Surrogate-model predictions

formula & space group & system & functional & result \\
\hline
4H-SiC & P63mc & S on C's site next to S on C's site & surrogate hybrid DFT (HSE06) & binding energy of the complex (positive = bound) for (S_C–S_C)⁺ from S_C⁰ + S_C⁺ 0.33 eV \\
w-AlN & - & I–Zr defect pair (IN–ZrAl) & estimated hybrid DFT (HSE06) & binding energy of the complex (positive = bound) for (I_N–Zr_Al)⁺ from I_N⁰ + Zr_Al⁺ 1.28 eV \\
monoclinic HfO₂ & No. 14 & Ti–Ni defect pair (Ti_Hf–Niᵢ) & estimated hybrid DFT (HSE06) & binding energy of the complex (positive = bound) for neutral pair from neutral constituents 0.58 eV \\
h-BN & P63/mmc & Li on B's site next to S on N's site & ML-hybrid DFT (HSE06) & binding energy of the complex (positive = bound) for (Li_B–S_N)⁺ from Li_B⁰ + S_N⁺ 2.24 eV \\